Task: estimate the ML-DFT-r2SCAN result for YMg15Si9Ni12 (P42mc).
Answer: ΔEf -0.39 eV/atom

Q: What does ML-DFT-r2SCAN give for ordered Sr0.5Ca0.5AuZn (P-3m1)?
A: The ΔEf is -0.64 eV/atom.

Q: What does ML-DFT-r2SCAN give for Mg4ZnIn8Ga8Cu2 (P4/mbm)?
A: The ΔEf is 0.00 eV/atom.

Q: What does ML-HSEsol give for RaTe2 (C2/c)?
A: The ΔEf is -1.31 eV/atom.

Task: estimate the ML-DFT-HSE06 result for La3Ti2O4N3 (I-4m2).
Answer: ΔEf -2.64 eV/atom

Task: estimate the ML-DFT-r2SCAN result for the Cu-La-Ir compound CuLaIr4 (F-43m).
Answer: ΔEf -0.28 eV/atom

Q: What does ML-r2SCAN+U+rVV10 give for CuLiCl4 (copper lithium chloride) (P-42c)?
A: The ΔEf is -0.97 eV/atom.

Task: estimate the ML-DFT-r2SCAN result for LaYV6Ga4Rh4O24 (P23).
Answer: ΔEf -2.29 eV/atom

Q: What does ML-DFT-r2SCAN give for B3BiO6 (Pnc2)?
A: The ΔEf is -2.27 eV/atom.

Q: What does ML-DFT-r2SCAN give for Y2Ta3Si5As (Fm-3m)?
A: The ΔEf is -0.61 eV/atom.

Q: What does ML-DFT-r2SCAN give for V2Cr2O11 (Pmmn)?
A: The ΔEf is -2.02 eV/atom.

Q: What does ML-r2SCAN+rVV10 give for Y5MnGe4BTe (C2/m)?
A: The ΔEf is -0.94 eV/atom.

Task: estimate the ML-r2SCAN+rVV10 result for Ag2ZrS3 (silver zirconium sulfide) (Cmcm).
Answer: ΔEf -0.89 eV/atom

Task: estimate the ML-DFT-r2SCAN result for O3AgMg2 (P2/m).
Answer: ΔEf -2.03 eV/atom

Task: estimate the ML-r2SCAN+rVV10 result for C11H14O3 (P1).
Answer: ΔEf -0.25 eV/atom

Task: estimate the ML-DFT-r2SCAN result for Hf3AlO (hafnium aluminum oxide) (Cmcm).
Answer: ΔEf -1.33 eV/atom